Estimates, from a fitted model

# ML-estimated shear modulus μ [gigapascals]; ML-estimated formation enthalpy [eV/atom]
BiTeFC3: 11, -0.05
SiC0.817N0.2B0.015: 160, -0.49
Se2O5F2: 9, -0.9
Y0.3Er0.7: 27, -0.09
CdTiNi2Sb2: 46, -0.46
RbBaF3: 17, -3.6
titanium orthosilicate (TiSiO4): 90, -3.2
Cr2SnO4: 59, -2.1
Cu0.95Rh0.05: 50, 0.00
Cs2O7W2: 22, -2.3
HfTaNi6: 90, -0.44
Fe2CeB2: 75, -0.43
TiVRh: 79, -0.51
Zn0.7104Sr0.0296Fe0.18Mg0.08Ga1.99O4: 74, -2.2
YSi1.5865Ge0.0835 [P6/mmm]: 52, -0.71
Ba2TiSiS6: 22, -1.7
Ge2Yb4S3O7: 53, -2.7
HRhO2 [R-3m]: 73, -1.0
Sc2ZnNi2P2O11: 64, -2.6
NbCrSe4: 28, -0.8
MnTa: 120, -0.17
LiRbBrI: 7.0, -1.7
BaH4SeO6: 13, -1.5
SrAgF3: 22, -2.9